The following values are all machine-learning estimates of the named functional's results, rather than calculations or measurements. Some random noise has been added.

If ML-r2SCAN meta-GGA is used for a single vanadium interstitial at the plane of contact between BeAu and Si (100) (remark: an idealized interface), the resulting bulk-to-interface transfer energy (dopant energy at the best interface site minus that in the semiconductor) is -1.57 eV.
The ML-r2SCAN meta-GGA data give the interface segregation energy (lowest-energy interface site minus semiconductor bulk site) for the Ti0.8Si0.2O2/SiGe (100) heterointerface hosting the C-on-Si substitution (remark: an idealized interface; a learned potential made the glass) as about -1.3 eV.
Estimated binding energy (positive if they attract) (between neutral defects) for the Ta_Si–Zn_i pair in diamond cubic Si (ML-HSE06 hybrid DFT): 1.2 eV.
With the ML-r2SCAN meta-GGA functional, the relaxed separation work for an interface holding a sheet density of 1.1e15 Mg atoms per cm² between Pt (111) and La-terminated La2SiO5 (010) (remark: not checked against measurements) works out to about 1.3 J m⁻².
Result for Cr_i-Si_As in cubic GaAs, ML-HSE06 hybrid DFT level, binding energy (energy released on pairing) for neutral defects: 1.86 eV.
Result for the Rh (111)-on-MgF2 (101) interface carrying F at an areal density of 9.8 nm^-2 (remark: not checked against measurements), ML-r2SCAN meta-GGA level, interfacial work of separation (both surfaces relaxed, impurity retained by the one that binds it more strongly): 0.3 J m⁻².
Here the segregation energy (minimum dopant energy over interface sites minus its energy within the semiconductor) for the Zr2Si/Ge (111) interface with Si on a host lattice site (remark: an idealized interface) is given by ML-r2SCAN meta-GGA as about -0.4 eV.
As for Cr at an interstitial site at the interface of Si (111) with an overlayer of Yb3Ge5 (remark: an idealized interface), the interfacial dopant segregation energy with ML-r2SCAN meta-GGA comes out at -0.9 eV.
Entry for P on the Si sublattice at the interface of Si (110) with an overlayer of Zn (hcp) (remark: an idealized interface): ML-r2SCAN meta-GGA segregation energy (best interface site versus semiconductor bulk, negative values favour pile-up) = -1.3 eV.
Note that the ML-HSE06 hybrid DFT capture energy (drop in energy on adding one neutral interstitial to the neutral cluster) for the defect in diamond-cubic Ge (Fd-3m) made by adding the Mo_i defect to a vacant site bordered by three S in substitutional positions is 2.1 eV.
Turning to the Ni<sub>Si</sub>-Zn<sub>i</sub> associate in zinc blende SiGe (ordered alloy phase), the ML-HSE06 hybrid DFT binding energy (positive if they attract) (between neutral defects) amounts to about 2.15 eV.
As for the P–Pd complex (P_O–Pd_Si) in sinoite (Si2N2O), the binding energy (positive if they attract) (between neutral defects) with ML-HSE06 hybrid DFT comes out at 3.3 eV.
As for Mn on Ce's site next to interstitial Au in ceria (CeO2) (Fm-3m), the binding energy of the complex (neutral pair from neutral constituents, positive if bound) with ML-HSE06 hybrid DFT comes out at about 3.4 eV.
The table lists the ML-HSE06 hybrid DFT incremental interstitial binding energy for the Cu_i defect trapped by a vacancy decorated with three Sb on adjacent substitutional sites in silicon-I (remark: all defects neutral) as about 2.7 eV.
Note on the S interstitial at the plane of contact between ScNiSi (relaxed from COD 1523283) and Si (100) (remark: an idealized interface): segregation energy (minimum dopant energy over interface sites minus its energy within the semiconductor) with ML-r2SCAN meta-GGA is about -3.83 eV.
This section concerns an interface between ZrVSi (relaxed from COD 9008332) and Si (110) containing the Sc_i defect (remark: an idealized interface), whose interface segregation energy in ML-r2SCAN meta-GGA is -1.9 eV.
